Co(0001) bonded to fluorite-structured ThO2(110)
functional: ML-r²SCAN+rVV10 with HSE06 band edges
electron barrier: 2.95 eV

Cu(001) on Sr-ended SrZrO3(101) (orthorhombic perovskite structure)
functional: ML-r²SCAN+rVV10 with HSE06 band edges
electron barrier: 1.77 eV

Ag(001) bonded to X1 oxyorthosilicate-structured La2SiO5(−101)
functional: ML-r²SCAN+rVV10 with HSE06 band edges
electron barrier: 2.81 eV

CuPd(110) bonded to bixbyite-structured Sc2O3(110)
functional: ML-r²SCAN+rVV10 with HSE06 band edges
electron barrier: 2.74 eV

Fe(110) bonded to rock salt-structured MgO(110)
functional: ML-r²SCAN+rVV10 with HSE06 band edges
electron barrier: 2.78 eV

Au(001) bonded to bixbyite-structured Y2O3(110)
functional: ML-r²SCAN+rVV10 with HSE06 band edges
electron barrier: 3.16 eV

Os(0001) bonded to bismite-structured Bi2O3(010)
functional: ML-r²SCAN+rVV10 with HSE06 band edges
electron barrier: 1.27 eV

Sn(100) bonded to fluorite-structured PbF2(111)
functional: ML-r²SCAN+rVV10 with HSE06 band edges
electron barrier: 2.12 eV

Pt3Sn(111) bonded to B-type pentoxide-structured Nb2O5(111)
functional: ML-r²SCAN+rVV10 with HSE06 band edges
electron barrier: 0.87 eV

Ir(001) bonded to SiC(110) (zinc blende type)
functional: ML-r²SCAN+rVV10 with HSE06 band edges
electron barrier: 0.91 eV

TiN(001) on Y2Si2O7(111) (thortveitite structure)
functional: ML-r²SCAN+rVV10 with HSE06 band edges
electron barrier: 1.56 eV

Sc(0001) bonded to spinel-structured ZnAl2O4(001)
functional: ML-r²SCAN+rVV10 with HSE06 band edges
electron barrier: 1.33 eV

NiAl(110) on Y2SiO5(−111) (X2 oxyorthosilicate structure)
functional: ML-r²SCAN+rVV10 with HSE06 band edges
electron barrier: 2.72 eV

NiAl(110) bonded to orthorhombic perovskite-structured YAlO3(001)
functional: ML-r²SCAN+rVV10 with HSE06 band edges
electron barrier: 3.33 eV

Fe(110) on BaO(001) (rock salt structure)
functional: ML-r²SCAN+rVV10 with HSE06 band edges
electron barrier: 0.68 eV

K(110) bonded to rock salt-structured LiF(110)
functional: ML-r²SCAN+rVV10 with HSE06 band edges
electron barrier: 4.01 eV

Zn(0001) on NaCl(110) (rock salt structure)
functional: ML-r²SCAN+rVV10 with HSE06 band edges
electron barrier: 2.83 eV

Rh(111) bonded to Sr-terminated orthorhombic perovskite-structured SrHfO3(101)
functional: ML-r²SCAN+rVV10 with HSE06 band edges
electron barrier: 2.91 eV

Ag(111) bonded to wurtzite-structured BeO(10−10)
functional: ML-r²SCAN+rVV10 with HSE06 band edges
electron barrier: 5.25 eV

Zn(0001) bonded to Pb-terminated tetragonal perovskite-structured PbTiO3(100)
functional: ML-r²SCAN+rVV10 with HSE06 band edges
electron barrier: 1.26 eV

V(110) bonded to ilmenite-structured ZnTiO3(0001)
functional: ML-r²SCAN+rVV10 with HSE06 band edges
electron barrier: 0.71 eV

In(101) bonded to Al2O3(01−12) (corundum type)
functional: ML-r²SCAN+rVV10 with HSE06 band edges
electron barrier: 3.66 eV

Pt(001) bonded to molybdite-structured MoO3(100)
functional: ML-r²SCAN+rVV10 with HSE06 band edges
electron barrier: 0.39 eV

Au(111) on ScN(001) (rock salt structure)
functional: ML-r²SCAN+rVV10 with HSE06 band edges
electron barrier: 0.18 eV